These calculated values have been blurred a little, so none is exact

formula, space group, system, method, remark, result
alpha-quartz SiO2, No. 154, complex of a silicon vacancy and a fluorine dopant on an oxygen site, approximate DFT-HSE06, -, charge-state transition level (−2/−1) referenced to the VBM 4.55 eV
m-HfO2, -, complex of an interstitial fluorine atom and a niobium dopant on a hafnium site, approximate DFT-HSE06, Nb_Hf–F_i can rearrange into a lower defect; F_i can rearrange into a lower defect, Eb for EF at the CBM (isolated defects minus complex) 0.11 eV
2H-MoS2, -, complex of a sulfur vacancy and a chlorine dopant on a sulfur site, approximate DFT-HSE06, Cl_S–v_S(+1) has its parts in two layers, Eb for EF at the VBM (isolated defects minus complex) -0.05 eV
SiC, No. 186, "vacancy-mediated aluminum diffusion on the silicon sublattice, 4H, q = -1, unpaired electrons: 2", approximate DFT-HSE06, -, migration energy for two-dimensional diffusion in the (0 0 1) plane 5.49 eV
AlAs (aluminum arsenide), No. 216, "Sn_i diffusion, zinc-blende, q = +2", approximate DFT-r2SCAN, -, migration barrier for 3D percolation 0.47 eV
corundum (Al2O3), -, complex of an oxygen vacancy and a fluorine dopant on an oxygen site, approximate DFT-HSE06, -, Eb for neutral defects (isolated defects minus complex) 1.05 eV
C, Fd-3m, O on C's site next to P on C's site, approximate DFT-HSE06, -, Eb for (O_C–P_C)^0 formed from O_C^-1 + P_C^+1 (isolated defects minus complex) 3.22 eV
wurtzite GaN, -, complex of an interstitial fluorine atom and a phosphorus dopant on a nitrogen site, approximate DFT-HSE06, -, charge-state transition level (+1/+3) under the CBM 2.47 eV